Surrogate-model predictions

Task: estimate the ML-predicted HSE06 hybrid DFT result for a nearest-neighbor N_i–Ti_In pair in c-In2O3.
Answer: binding energy (positive if they attract) (Ti_In(+1) + N_i(-1) → Ti_In–N_i(0)) 1.1 eV

Task: estimate the ML-HSE06 hybrid DFT result for a nearest-neighbor Hf_Mo–Ga_S pair in 2H-MoS2.
Answer: binding energy (positive if they attract) (Fermi level at mid-gap) 0.66 eV